Estimates, from a fitted model

# ML-estimated hardness H [GPa]; ML-estimated θ_D [K]; ML-estimated atomic volume [Å³]
Fe$_{0.1}$C$_{0.9}$ = 29.0 859 8.73
Al$_{2.9285}$Co$_{1.2297}$Ni$_{0.8198}$Fe$_{0.022}$ = 11.4 567 13.24
Rh$_3$Au$_4$ = 1.43 238 15.57
Al2(MnSi)3 [P-1] = 8.8 582 12.93
Ce$_3$Al$_4$Ge$_6$ = 4.06 278 21.5
Rb3PSe4 = 0.81 138 34.0
HfZrTa [Im$\bar{3}$m] = 2.90 162 21.2
LaCu$_2$Sb = 3.11 255 20.8
Zr$_{0.9}$V$_{0.1}$C = 27.8 692 12.81
SrBiAgSe3 = 1.07 190 26.8
CeTaZr = 2.19 167 24.6
HfTi$_2$Ni$_2$Pd$_2$As$_4$ = 5.4 315 15.74
Cu$_5$Te$_3$ = 1.22 215 19.52
CuPbO$_3$ = 3.67 253 13.09
FeMg$_4$ [I4/m] = 2.16 379 19.88
CeSnCuS3 = 2.20 261 22.1
Ta$_{0.7}$W$_{0.3}$C = 15.9 575 10.74
Yb2PrTaO7 [Cmcm] = 10.3 403 13.19
Ba$_2$NBr = 2.27 187 29.1
Ni$_{2.93}$Fe$_{0.07}$Co$_{0.01}$Si$_{0.97}$Se$_{0.02}$ [Pm$\bar{3}$m] = 4.52 497 10.95
Nb$_{0.84}$V$_{0.16}$C = 33.2 783 10.80
AgHgPS$_3$ = 1.44 183 21.7
Ca$_5$As$_3$O$_{12}$Cl [P6$_3$/m] = 3.57 433 14.14
HfTiMoC$_3$ = 25.2 658 11.02
Mn$_{1.44}$Fe$_{1.56}$C = 9.1 512 9.98
MgGa4Se7 = 3.34 234 24.7
Sc0.05Y0.95F1.9 = 5.5 388 15.14
ScRh$_3$B$_{0.16}$C$_{0.84}$ = 5.4 392 13.22
InCu$_3$S$_4$ [Pmn2$_1$] = 1.93 276 19.31
Ti$_{0.4}$In$_{0.6}$N = 12.3 438 12.77
B$_{0.96}$C$_{0.04}$I$_3$ [P6$_3$/m] = 0.99 93.7 38.6
SrLaCuS$_3$ = 2.65 281 23.1